Estimated by a model fitted to DFT

At the ML-predicted DFT-r2SCAN level, vacancy-mediated As diffusion on the O sublattice in scandium(III) oxide (Sc2O3) (Ia-3, No. 206) (bixbyite, q = +1) shows a migration barrier of 2.24 eV. According to ML-predicted DFT-r2SCAN, B migration by the interstitial mechanism in In2O3 (Ia-3) (bixbyite, charge -1) has a migration barrier of 1.73 eV. According to surrogate DFT-r2SCAN, Cu migration by the vacancy mechanism in GaSb (F-43m) (zinc-blende, on Ga's site, paired with a vacancy of Ga, charge -1) has a migration barrier of 1.5 eV. At the ML-DFT-r2SCAN level, vacancy-mediated Cr diffusion on the C sublattice in tantalum monocarbide (TaC) (Fm-3m, No. 225) (rock-salt) shows a migration barrier of 4.33 eV. At the surrogate DFT-r2SCAN level, As migration by the vacancy mechanism in HfO2 (P21/c) (monoclinic, on O's site, paired with a vacancy of O, charge +1) shows a migration barrier of 2.76 eV. According to ML-estimated DFT-r2SCAN, vacancy-mediated Hf diffusion on the Mo sublattice in molybdenum (Mo) (Im-3m, No. 229) (bcc) has a migration barrier of 1.57 eV. At the ML-predicted DFT-r2SCAN level, vacancy-mediated Ge diffusion on the Zn sublattice in zinc telluride (ZnTe) (F-43m, No. 216) (zinc-blende, q = -2) shows a migration barrier of 1.57 eV. At the ML-predicted DFT-r2SCAN level, vacancy-mediated La diffusion on the Si sublattice in nickel disilicide (NiSi2) (Fm-3m, No. 225) (fluorite-type) shows a migration barrier of 2.22 eV. According to estimated DFT-r2SCAN, Sb migration by the interstitial mechanism in SiO2 (P3221) (α-quartz, charge +1) has a migration barrier of 0.55 eV. According to ML-DFT-HSE06, vacancy-mediated F diffusion on the Se sublattice in zinc(II) selenide (ZnSe) (F-43m, No. 216) (zinc-blende, q = -1) has a migration barrier of 2.43 eV. At the ML-predicted DFT-r2SCAN level, vacancy-mediated In diffusion on the Zr sublattice in zirconium mononitride (ZrN) (Fm-3m, No. 225) (rock-salt) shows a migration barrier of 3.89 eV. At the ML-predicted DFT-r2SCAN level, vacancy-mediated Al diffusion on the In sublattice in indium(III) phosphide (InP) (F-43m, No. 216) (zinc-blende, q = -3) shows a migration barrier of 2.3 eV.